Estimated by a model fitted to DFT

alpha-aluminium oxide, pair made of a Re-for-Al substitution and a Be-for-Al substitution (ReAl–BeAl); ML-predicted HSE06 (remark: shallow levels aren't counted); (+1/0) thermodynamic transition level above the valence band edge 3.46 eV